Machine-learning estimates, not calculations

monoclinic HfO2, F_i-Mo_Hf pair by surrogate HSE => binding energy of the complex (energy cost of separating the pair) for (Mo_Hf-F_i)^{+} formed from Mo_Hf^{2+} + F_i^{-} 0.6 eV
4H-SiC, C_i-Ga_C pair by surrogate HSE (remark: shallow levels aren't counted) => (+/0) charge transition level above the VBM 1.93 eV
α-Al2O3 (space group R-3c), As on Al's site next to C on Al's site by surrogate HSE => binding energy of the complex (energy cost of separating the pair) for p-type limit, E_F = E_v -0.51 eV